Compound  Symmetry  Theory  Normalized volume derivative of the magnetic moment, (V/M)(dM/dV)
Mo<sub>2</sub>BO<sub>3</sub>F<sub>3</sub>  R32  ML-r²SCAN  0.15
Pd<sub>3</sub>Fe<sub>3</sub>Nb<sub>4</sub>  P4/mmm  ML-r²SCAN  2.15
Fe<sub>2</sub>NiCl<sub>6</sub>  C2/m  ML-r²SCAN+U  0.04
Zn<sub>3</sub>Co<sub>7</sub>  C2/m  ML-r²SCAN  0.53
Mn<sub>3</sub>Ag<sub>4</sub>Te<sub>3</sub>Au<sub>2</sub>O<sub>18</sub>  C2  ML-r²SCAN+U  0.14
Ni<sub>7</sub>Ge<sub>3</sub>Se<sub>3</sub>S<sub>10</sub>  P-3  ML-r²SCAN+rVV10  0.35
Mo<sub>2</sub>Cu<sub>2</sub>AlSe<sub>6</sub>O<sub>2</sub>  R-3  ML-r²SCAN+U  0.65
V<sub>3</sub>Ti<sub>3</sub>Ge<sub>2</sub>  R32  ML-r²SCAN  4.12